Surrogate-model predictions

crystal  theory  remark  work of separation per unit area [J/m2]
ditantalum nitride (11$\bar{2}$$\bar{1}$) on trigonal silica(01$\bar{1}$1)  surrogate r2SCAN+rVV10  this method failed a lab check: work of separation  1.92